Surrogate-model predictions

When V_O-mediated C_O diffusion in rutile GeO2 (charge state +2) is calculated with ML-predicted r²SCAN, the migration barrier is 2.62 eV.
We ran ML-estimated HSE on Mg on Si's site next to interstitial Si in diamond cubic Si (Fd-3m) (remark: shallow levels aren't counted) and found that its (+1/+2) defect level below the bottom of the conduction band is 0.61 eV.
We ran surrogate HSE on indium replacing silicon next to a silicon-site vacancy in zinc-blende Si0.5Ge0.5 (ordered alloy structure) and found that its binding energy of the complex (neutral defects, > 0 is attractive) is 0.7 eV.
When magnesium replacing aluminum next to a beryllium interstitial defect in 2H-AlN is calculated with estimated HSE (remark: shallow levels aren't counted), the (−1/+1) defect level above the top of the valence band is 4.51 eV.